Surrogate-model predictions

Crystal & Space group & System & Method & Remark & Result \\
\hline
zinc-blende GaP & - & S-for-P substitution complexed with a P vacancy & estimated hybrid DFT (HSE06) & shallow levels aren't counted & transition level above valence band (0/-1) 1.73 eV \\
MgO & Fm$\bar{3}$m & vacancy-mediated Cl diffusion on the O sublattice, rock-salt, +3 charge state & ML-hybrid DFT (HSE06) & - & migration barrier 2.23 eV \\
zinc-blende AlAs & - & Cl-for-As substitution complexed with H in an interstitial position & ML-estimated hybrid DFT (HSE06) & - & binding energy (positive if they attract) (Cl_As(+2) + H_i(+1) → Cl_As–H_i(+3)) -0.46 eV \\
zinc-blende ZnSe & - & As-for-Se substitution complexed with a Li-for-Zn substitution & surrogate hybrid DFT (HSE06) & - & binding energy (positive if they attract) (As_Se(+1) + Li_Zn(-1) → As_Se–Li_Zn(0)) 0.73 eV \\
w-AlN & - & Fe-for-Al substitution complexed with a Nb-for-Al substitution & surrogate hybrid DFT (HSE06) & - & binding energy (positive if they attract) (Fermi level at mid-gap) 0.73 eV \\
Si$_{2}$N$_{2}$O & Cmc2$_{1}$ & B-for-Si substitution complexed with a P-for-N substitution & ML-hybrid DFT (HSE06) & - & binding energy (positive if they attract) (B_Si(-1) + P_N(0) → B_Si–P_N(-1)) 0.59 eV \\
hafnon (HfSiO$_{4}$) & - & C-for-Si substitution complexed with a Na-for-Si substitution & estimated hybrid DFT (HSE06) & shallow levels aren't counted & transition level below conduction band (-1/-2) 4.59 eV \\
rutile GeO$_{2}$ & P4$_{2}$/mnm & K in an interstitial position complexed with Na in an interstitial position & surrogate hybrid DFT (HSE06) & - & binding energy (positive if they attract) (K_i(+1) + Na_i(+1) + 2 e⁻ → K_i–Na_i(0)) -0.13 eV \\
zinc-blende InP & - & Fe-for-In substitution complexed with F in an interstitial position & surrogate hybrid DFT (HSE06) & - & binding energy (positive if they attract) (Fermi level at the conduction band's bottom) -0.28 eV \\
ZrO$_{2}$ & P4$_{2}$/nmc & interstitial Re (Re$_\text{i}$) diffusion, tetragonal, +2 charge state & surrogate DFT (r2SCAN) & - & migration barrier 2.28 eV \\
wurtzite GaN & - & Be-for-Ga substitution complexed with Na in an interstitial position & ML-hybrid DFT (HSE06) & - & binding energy (positive if they attract) (Be_Ga(-1) + Na_i(+1) → Be_Ga–Na_i(0)) 0.85 eV \\
diamond cubic Si & - & substitutional Zn complexed with vanadium in an interstitial position & ML-predicted hybrid DFT (HSE06) & - & binding energy (positive if they attract) (Zn_Si(-1) + vanadium_i(+1) → Zn_Si–vanadium_i(0)) 1.96 eV \\
alpha-Al$_{2}$O$_{3}$ & R$\bar{3}$c & C-for-Al substitution complexed with a Nb-for-Al substitution & ML-hybrid DFT (HSE06) & - & binding energy (positive if they attract) (C_Al(-1) + Nb_Al(+1) → C_Al–Nb_Al(0)) 2.21 eV \\
SiC & F$\bar{4}$3m & vacancy-mediated In diffusion on the C sublattice, 3C, -2 charge state & ML-predicted hybrid DFT (HSE06) & - & migration barrier 5.43 eV \\
beta-Si3N4 & P63/m & In on Si's site next to Na on Si's site & ML-estimated hybrid DFT (HSE06) & - & binding energy (positive if they attract) (between neutral defects) 0.92 eV \\
zinc-blende GaAs & F-43m & B on Ga's site next to interstitial vanadium (V, which isn't a vacancy) & ML-estimated hybrid DFT (HSE06) & shallow levels aren't counted & transition level above valence band (+2/+1) 0.44 eV \\
cubic diamond (C) & - & substitutional P complexed with substitutional Zn & ML-estimated hybrid DFT (HSE06) & shallow levels aren't counted & transition level below conduction band (0/-1) 2.99 eV \\
ZnTe & F$\bar{4}$3m & interstitial He (He$_\text{i}$) diffusion, zinc-blende, neutral & surrogate DFT (r2SCAN) & - & migration barrier 0.66 eV \\
alpha-quartz SiO$_{2}$ & - & Ag-for-Si substitution complexed with a S-for-O substitution & surrogate hybrid DFT (HSE06) & - & binding energy (positive if they attract) (Ag_Si(-1) + S_O(0) → Ag_Si–S_O(-1)) 3.9 eV \\
InGaZnO$_{4}$ & P2/m & Hf-for-Zn substitution complexed with an Y-for-In substitution, ordered alloy & ML-predicted hybrid DFT (HSE06) & - & binding energy (positive if they attract) (Fermi level at the conduction band's bottom) 0.13 eV \\
diamond-cubic Ge & Fd-3m & I on Ge's site next to interstitial O & surrogate hybrid DFT (HSE06) & - & binding energy (positive if they attract) (I_Ge(+3) + O_i(0) → I_Ge–O_i(+3)) 0.15 eV \\
cubic CeO$_{2}$ & - & Y-for-Ce substitution complexed with F in an interstitial position & ML-predicted hybrid DFT (HSE06) & - & binding energy (positive if they attract) (Y_Ce(-1) + F_i(0) → Y_Ce–F_i(-1)) 0.5 eV \\
2H-WS$_{2}$ & P6$_{3}$/mmc & Ti-for-W substitution complexed with Li in an interstitial position & estimated hybrid DFT (HSE06) & - & binding energy (positive if they attract) (Ti_W(-1) + Li_i(+1) → Ti_W–Li_i(0)) 0.58 eV \\
beta-Ga$_{2}$O$_{3}$ & C2/m & C-for-Ga substitution complexed with an In-for-Ga substitution & estimated hybrid DFT (HSE06) & shallow levels aren't counted & transition level below conduction band (+2/+1) 3.75 eV \\